Within ML-r2SCAN+rVV10, Mo2WMgSe6 (R-3m) is found to have a predicted band gap of 0.81 eV.
Within ML-DFT (r2SCAN), Pt2Mo3Sr5Ra3O19 (P-3m1) is found to have a predicted band gap of 1.15 eV.
TiMnYRbO6 (P2_1) was studied in ML-r2SCAN+U, where its predicted band gap equals 1.88 eV.
AlMnV6 (Amm2) was studied in ML-DFT (r2SCAN), where its predicted band gap equals 0.00 eV.